Calculated results with some random noise added

Within approximate HSE06 hybrid DFT, the Al–Al complex (AlSi–AlSi) in 3C-SiC (remark: Al_Si(0) may not be converged) is found to have a binding energy of the complex ((Al_Si-Al_Si) (q = -1) formed from Al_Si (q = -1) + Al_Si (q = 0), positive = bound) of 0.42 eV.